Estimates, from a fitted model

For each compound: ML-estimated volume per atom [Å³]; ML-estimated formation enthalpy [eV/atom]; ML-estimated highest zone-centre phonon frequency [cm-1]; ML-estimated Young's modulus [GPa]; ML-estimated thermal conductivity κ [W/(cm K)]
europium aluminum germanide Eu₃Al₂Ge₃, 24.5 -0.70 307 83 0.0261
europium silicide Eu₃Si₂, 28.6 -0.68 260 63 0.0160
Ta₁.₈Nb₀.₂Te₂O₉, 14.79 -2.2 960 92 0.0170
MoNa₂GeSe₄ [Pc, monoclinic], 24.9 -0.79 313 33.8 0.0108
Ge₅H₄RuBrNO₅, 14.99 -0.9 2101 40.9 0.0144
neodymium lanthanum lithium oxide Nd₂La₃Li₃O₉, 13.40 -3.3 617 151 0.0173
Fe₀.₀₅₁Sb₀.₁₁₉ZrS₂, 22.7 -1.7 373 71 0.0197
neodymium scandium zinc oxide NdSc₅ZnO₁₀, 12.20 -3.7 715 204 0.0319
AlSb₅H₁₆N₂O₁₄, 10.77 -1.1 2636 35.4 0.0105
erbium nickel oxide ErNiO₂, 12.78 -2.6 587 137 0.083
CaBe₁₀Rh₆ intermetallic, 11.30 -0.48 629 216 0.328
CsAuF₄ (cesium tetrafluoroaurate), 20.1 -1.9 570 19.7 0.0091
S₁₀Tl₇, 25.8 -0.24 380 24.7 0.0068
platinum magnesium sulfide PtMg₈S₈, 18.31 -1.6 363 109 0.0235
Na₂Pt intermetallic, 21.4 -0.23 217 48.4 0.51
Mg₃K₂P₄Cl₄O₁₂, 16.21 -2.6 1166 59 0.0176
NaSmH2S2O9, 11.93 -2.1 2037 59 0.0125
Tl3CrS3, 25.4 -0.53 386 20.3 0.00494
P2MgEr6, 24.9 -0.78 280 94 0.0422
Sb2GaH15C5F4, 11.66 -0.48 2997 11.8 0.0137
Zn₃TeP₂Ca₃O₁₄ [P321, trigonal], 12.43 -2.5 1073 88 0.0137
As₇BiCl₆H₅O, 21.1 -0.47 1727 19.7 0.0089
RhIn₂Al₂Ba₅BrO₁₃, 15.53 -2.6 775 123 0.0173
bismuth indium iridium sulfide BiIn₀.₆Ir₀.₄S, 25.0 -0.42 305 58 0.0102
SrHg₂H₂C₈N₈, 17.78 0.22 2877 14.9 0.0182
K2PdI2N2O4, 22.2 -0.74 1336 18.3 0.0105
TcRh intermetallic, 13.85 -0.15 220 414 0.79
praseodymium zinc bismuth oxide PrZnBi₅O₁₀, 15.86 -1.6 669 86 0.0090
zirconium strontium nitride Zr₄Sr₂N, 24.8 -0.50 479 82 0.052
CuH6Ge4Se2O14, 11.24 -1.3 2109 60 0.0244
Cu₃CaH₆O₆F₂ [P3̄m1, trigonal], 9.40 -1.5 2845 84 0.0232
Te7H6SeBrN2F, 19.78 -0.20 1795 27.1 0.0076